Formula, Space group, Method, Estimated E_gap [eV]
MgNiBi₄O₈ (magnesium nickel bismuth oxide), R3m, ML-r2SCAN+U, 1.64